Neural-network predictions for materials that may not exist:

At the ML-r²SCAN level, Bi3Sc deposited on SiO2 (remark: a learned potential made the glass) shows a rigid work of separation of 0.23 J/m^2.
According to ML-r²SCAN, crystalline Au3Cu deposited on HfO2 (remark: a learned potential made the glass) has a rigid work of separation of 0.60 J/m^2.